According to ML-DFT-HSE06, MnAgGeO4 in P4bm has an estimated energy gap of 2.35 eV. According to ML-r²SCAN+rVV10, a Nb(110)/Al-ended LiAlO2(101) (γ-LiAlO2 type) stack (remark: this method failed a lab check) has an interface separation energy of 2.15 J m-2. At the ML-r²SCAN with HSE06 band edges level, a sodium-on-aluminum substitution in orthorhombic CuZn2AlS4 in Pmn21, no. 31 (growth conditions most conducive to defect formation) (remark: further charges may be stable) shows a midgap formation energy of 1.24 eV. At the ML-r²SCAN+U+rVV10 level, monoclinic BaMoF5 in C2/c, no. 15 shows an estimated energy gap of 3.92 eV. According to ML-DFT-HSE06, interstitial H in Lu4Ti3O12 in P-1 (remark: further charges may be stable) has a trap level E_t − E_v (+1/0) of 3.64 eV. At the ML-DFT-r2SCAN level, the monoclinic Sr2La2O2S3 (20-1) surface in C2/m, no. 12 shows a VBM depth below vacuum of 5.25 eV. At the ML-r²SCAN+U level, the rhombohedral Ba3FeO4 (10-14) surface in R-3c, no. 167 (from the bulk band edges) shows a VBM depth below vacuum of 2.47 eV. At the ML-DFT-r2SCAN level, Y2MgGe6Pd3Pt3 in C2/m shows an intraband plasma frequency of 3.86 eV.